Surrogate-model predictions

* palladium disulfide (001) (Pbca) on top of neodymium scandate (100) (Pnma): surrogate r2SCAN+rVV10 W_sep 0.6 J/m²